# Properties predicted by machine learning for known or invented materials (not first-principles results)

Compound, Symmetry, System, Theory, Remark, Result
CaYIn, P63/mmc, (10-11) surface, ML-r2SCAN+rVV10, -, electron work function 3.0 eV
Ni2P on InAlAs2(001), -, -, ML-r2SCAN with HSE06 band edges, this method failed a lab check, barrier height Φ_Bn 0.7 eV
Os4CrGe3, No. 162, (2-1-12) face, ML-DFT-r2SCAN, -, electron work function 4.8 eV
FeCo2Ni3PtRh6, No. 2, -, ML-DFT-r2SCAN, -, shear modulus 100 GPa
Mg4MnCdSe2N4, No. 2, -, ML-r2SCAN+rVV10, without LO-TO splitting, maximum zone-center phonon frequency (no LO-TO splitting) 796 cm-1
Cr2TaGa, I4/mmm, (112) surface, ML-RPBE, -, DFT-RPBE CO adsorption energy -1.9 eV
a-Sb7Si13Te80, -, -, ML-DFT-r2SCAN, a learned potential made the glass, static relative permittivity 26
Bi2MoO6, No. 146, -, ML-DFT-r2SCAN, -, optical dielectric constant calculated with r2SCAN 6.1
stack of two CuSe2Cl monolayers, -, -, ML-r2SCAN+rVV10, this method failed a lab check, reversible work of separation per unit interface area 0.28 J m⁻²
ScNi2Ga–InGaP2(110) interface, -, -, ML-DFT-r2SCAN, -, interfacial energy γ -0.1 J m⁻²
amorphous Ta0.5Sc0.5O1.71N0.19 on 4H-SiC, -, -, ML-r2SCAN with hybrid band edges, a learned potential made the glass; this method failed a lab check, conduction band offset (Ta0.5Sc0.5O1.71N0.19 relative to 4H-SiC) 0.2 eV
"a-SiO2-La2O3-TiO2-Y2O3 (25.5 mol% La2O3, 15.7 mol% TiO2 and 5.2 mol% Y2O3, balance SiO2)", -, -, ML-DFT-r2SCAN, a learned potential made the glass, predicted bandgap with tail states 3.7 eV
HgV2O6, No. 12, "mercury–vanadium anti-site defect pair, charge: 0", ML-DFT-r2SCAN, -, site-exchange energy for two neighboring atoms 2.8 eV
iron in copper at 450 K, -, -, ML-DFT-r2SCAN, -, grain boundary segregation free energy -0.2 eV
Ru, No. 194, dilute As dopant, ML-DFT-r2SCAN, -, solution energy relative to the elemental solute 0.7 eV
SrF2, No. 189, (11-20) face, ML-DFT-r2SCAN, -, γ_surf 0.6 J m⁻²
ZrMo2–diamond(111) interface, -, -, ML-r2SCAN with HSE06 band edges, this method failed a lab check, barrier height Φ_Bn 4.1 eV
Na2FeSe2, No. 72, vacancy on the Se sublattice, "an ML model of the study of a defect (r2SCAN, against HSE06's band edges)", further charges may be stable, defect formation enthalpy at mid-gap E_F under the growth conditions most favourable to the defect 2.1 eV
Sr3RhAu, No. 69, -, ML-DFT-r2SCAN, -, shear modulus 14 GPa
ordered Mg0.5Zn0.5Te, No. 62, temperature: 300, ML-r2SCAN+rVV10, -, "lattice contribution to the thermal conductivity at 300 K (directional average, single isotope per element, r2SCAN + BTE) 2.6 W m-1 K-1"
Cu4N2O, No. 139, "(001) face, from the bulk band edges", ML-DFT-r2SCAN, -, ionisation energy 4.9 eV
InTi4Te8, No. 160, -, ML-r2SCAN+rVV10, -, predicted energy band gap 0.0 eV
amorphous Si88Mg9Ti3 oxynitride with 33% N, -, -, ML-DFT-r2SCAN, a learned potential made the glass, energy of formation -2.2 eV per atom
K2Tl3B10S30, No. 2, -, ML-DFT-r2SCAN, -, formation enthalpy -0.5 eV per atom